Surrogate-model predictions

bixbyite In2O3, substitutional S on the O site in the first coordination shell of S substituting for O / surrogate HSE06 / stabilization energy of the pair in S_O(+2) + S_O(+2) → S_O–S_O(+4) -0.2 eV
HfZrO4 (Pc), Se on O's site next to Sr on Hf's site, an ordered alloy / surrogate HSE06 / binding energy for all-neutral constituents 2.51 eV